A fitted model's guesses for known or invented materials (not calculations)

## MgCo6Bi (P4/mmm)
ML-DFT (r2SCAN) results
hyperbolic bandwidth: 0.000 eV

## tetragonal Sc3Ni2Rh (P4/mmm)
ML-DFT (r2SCAN) results
hyperbolic bandwidth: 0.000 eV

## tetragonal Cs2Sr2Ta5CuRh (P4/mmm)
ML-DFT (r2SCAN) results
hyperbolic bandwidth: 0.000 eV

## Mn2V3Fe4C2 (P21/m)
ML-DFT (r2SCAN) results
hyperbolic bandwidth: 0.000 eV

## orthorhombic Ba2Ni5Rh5 (Pmmm)
ML-DFT (r2SCAN) results
hyperbolic bandwidth: 0.000 eV

## tetragonal CaIr2P2 (P4/nmm)
ML-DFT (r2SCAN) results
hyperbolic bandwidth: 0.001 eV

## orthorhombic Mg2Rh3Zn (Cmmm)
ML-DFT (r2SCAN) results
hyperbolic bandwidth: 0.000 eV

## hexagonal CeRu3B2 (P6/mmm)
ML-DFT (r2SCAN) results
hyperbolic bandwidth: 0.000 eV

## tetragonal SrHfAs2 (I4/mmm)
ML-r2SCAN+rVV10 results
hyperbolic bandwidth: 0.000 eV

## Ca2NiIr3Si4 (P-4m2)
ML-DFT (r2SCAN) results
hyperbolic bandwidth: 0.000 eV

## orthorhombic Ni3Pd2Cu2Si4 (Immm)
ML-DFT (r2SCAN) results
hyperbolic bandwidth: 0.000 eV

## Ti8Ge2PAu4C4 (Imm2)
ML-DFT (r2SCAN) results
hyperbolic bandwidth: 0.000 eV

## tetragonal Al2InGe2 (P4/mbm)
ML-DFT (r2SCAN) results
hyperbolic bandwidth: 0.000 eV

## orthorhombic Sc2AlFeSiPd6 (Amm2)
ML-DFT (r2SCAN) results
hyperbolic bandwidth: 0.000 eV

## HfAlVGaP2 (Pnma)
ML-DFT (r2SCAN) results
hyperbolic bandwidth: 0.000 eV

## tetragonal Gd5Pd2Sb (I4/mcm)
ML-DFT (r2SCAN) results
hyperbolic bandwidth: 0.000 eV

## ScPdPtO6 (P3m1)
ML-DFT (r2SCAN) results
hyperbolic bandwidth: 0.000 eV

## LaAgAl3 (P3m1)
ML-DFT (r2SCAN) results
hyperbolic bandwidth: 0.000 eV

## Nb2CuSi3 (P4/mmm)
ML-DFT (r2SCAN) results
hyperbolic bandwidth: 0.000 eV

## BaAg2Zn2Ge2 (R-3m)
ML-DFT (r2SCAN) results
hyperbolic bandwidth: 0.000 eV

## monoclinic La3Ag9Al2 (C2)
ML-DFT (r2SCAN) results
hyperbolic bandwidth: 0.000 eV

## tetragonal Pt3Sb (I4/mmm)
ML-DFT (r2SCAN) results
hyperbolic bandwidth: 0.000 eV

## monoclinic RhPt3Ag4 (P2/m)
ML-DFT (r2SCAN) results
hyperbolic bandwidth: 0.000 eV

## Nb3Ir (Immm)
ML-DFT (r2SCAN) results
hyperbolic bandwidth: 0.000 eV